Output of a DFT surrogate for real and hypothetical materials (not calculations).

With ML-DFT (r2SCAN), we obtain for B$_3$HfW (Cmcm) a permittivity at 633 nm (ε1) of -0.4. Calculations on Ag$_2$In$_3$La$_6$Pt$_2$ (Pbam) with ML-DFT (r2SCAN) yield a permittivity at 633 nm (ε1) of -3.1. Calculations on CaFeAl11 (C2/m) with ML-DFT (r2SCAN) yield a permittivity at 633 nm (ε1) of -16.8. Calculations on Au$_2$Zr (P6/mmm) with ML-DFT (r2SCAN) yield a permittivity at 633 nm (ε1) of -4.8. With ML-DFT (r2SCAN), we obtain for As$_3$CuPd$_4$Sr$_2$ (P-4m2) a permittivity at 633 nm (ε1) of -1.5. With ML-r2SCAN+rVV10, we obtain for Ga$_6$NiSb$_2$ (P-62m) a permittivity at 633 nm (ε1) of -23.9. With ML-DFT (r2SCAN), we obtain for SrTmPt2Ir2 (P-3m1) a permittivity at 633 nm (ε1) of 1.6. Calculations on LuSbTe (Pnma) with ML-DFT (r2SCAN) yield a permittivity at 633 nm (ε1) of 4.6. Calculations on Mg$_3$Mo$_4$Ta$_2$ (P-3m1) with ML-DFT (r2SCAN) yield a permittivity at 633 nm (ε1) of 1.3. With ML-DFT (r2SCAN), we obtain for SrAgGa4 (Cmcm) a permittivity at 633 nm (ε1) of -19.8. With ML-DFT (r2SCAN), we obtain for Zr8Cr3MoN6 (P-3) a permittivity at 633 nm (ε1) of 1.6. Calculations on Ba$_2$HfIr (P4mm) with ML-DFT (r2SCAN) yield a permittivity at 633 nm (ε1) of -1.1. With ML-DFT (r2SCAN), we obtain for Ac2Y3Ga5Pd4Au6 (I4mm) a permittivity at 633 nm (ε1) of -6.5. With ML-r2SCAN+rVV10, we obtain for Sr16SiSb8P7 (Cm) a permittivity at 633 nm (ε1) of 9.6. Calculations on CaFeAuGa2 (I-4m2) with ML-DFT (r2SCAN) yield a permittivity at 633 nm (ε1) of -5.8. With ML-DFT (r2SCAN), we obtain for MgNbPt$_6$ (P4/mmm) a permittivity at 633 nm (ε1) of 10.5.